# Properties predicted by machine learning for known or invented materials

Calculations on the interface between a-B0.7Be0.3O1.35 and 4H-SiC with ML-r²SCAN with hybrid band edges (remark: a learned potential made the glass; this method failed a lab check) yield an electron barrier of 3.09 eV.
With ML-r²SCAN with hybrid band edges, we obtain for the interface between a-Ti0.6Ca0.4O1.6 and Si3Ge (remark: a learned potential made the glass; this method failed a lab check) an electron barrier of 0.99 eV.
With ML-r²SCAN with hybrid band edges, we obtain for the interface between a-Ca0.6Si0.4O1.02N0.25 and GaN (remark: a learned potential made the glass; this method failed a lab check) an electron barrier of 1.97 eV.
With ML-r²SCAN with hybrid band edges, we obtain for the interface between a-Ta0.6Al0.4O1.8N0.2 and Ge (remark: a learned potential made the glass; this method failed a lab check) an electron barrier of 1.80 eV.
Calculations on amorphous Pr1O1.29N0.14 on GaN with ML-r²SCAN with hybrid band edges (remark: a learned potential made the glass; this method failed a lab check; 4f levels left out) yield an electron barrier of 1.05 eV.
With ML-r²SCAN with hybrid band edges, we obtain for amorphous Mg0.9Ge0.1O1.1 on Si (remark: a learned potential made the glass; this method failed a lab check) an electron barrier of 1.21 eV.
Calculations on the interface between a-Al0.9Sc0.1O1.5 and 3C-SiC with ML-r²SCAN with hybrid band edges (remark: a learned potential made the glass; this method failed a lab check) yield an electron barrier of 2.57 eV.
With ML-r²SCAN with hybrid band edges, we obtain for amorphous Si0.6Er0.4O1.8 on 4H-SiC (remark: a learned potential made the glass; this method failed a lab check; 4f levels left out) an electron barrier of 1.83 eV.
Calculations on the interface between a-Dy0.7Ga0.3O0.91N0.39 and SiGe with ML-r²SCAN with hybrid band edges (remark: a learned potential made the glass; this method failed a lab check; 4f levels left out) yield an electron barrier of 1.28 eV.
Calculations on the interface between a-Ca0.7Al0.3O0.99N0.11 and 4H-SiC with ML-r²SCAN with hybrid band edges (remark: a learned potential made the glass; this method failed a lab check) yield an electron barrier of -0.19 eV.
With ML-r²SCAN with hybrid band edges, we obtain for the interface between a-Nd0.8Ga0.2O2.3 and 4H-SiC (remark: a learned potential made the glass; this method failed a lab check; 4f levels left out) an electron barrier of 0.32 eV.
Calculations on the interface between a-Hf0.6Mg0.4O1.6 and GaAs with ML-r²SCAN with hybrid band edges (remark: a learned potential made the glass; this method failed a lab check) yield an electron barrier of 2.17 eV.